Surrogate-model predictions

{"compound": "rutile SnO2", "system": "tungsten substituting for tin next to a hydrogen interstitial", "method": "estimated HSE06", "binding energy (positive if they attract) (Fermi level at mid-gap) [eV]": -0.57}
{"compound": "polar orthorhombic HfO2", "system": "1NN complex of B at a site normally held by Hf with the Ti_Hf substitutional defect", "method": "ML-HSE06", "fixed-charge binding energy for B_Hf(+1) + Ti_Hf(0) → B_Hf–Ti_Hf(+1) [eV]": 0.52}
{"compound": "α-Ge", "system": "Si in place of one Ge atom beside In on the Ge site", "method": "ML-HSE06", "charge-conserving binding energy for In_Ge(-1) + Si_Ge(0) → In_Ge–Si_Ge(-1) [eV]": 0}
{"compound": "cubic BAs", "space_group": "F-43m", "system": "nearest-neighbour configuration of the N interstitial and the C_i defect", "method": "ML-HSE06", "complex binding energy, C_i(0) + N_i(+1) → C_i–N_i(+1) [eV]": 2.81}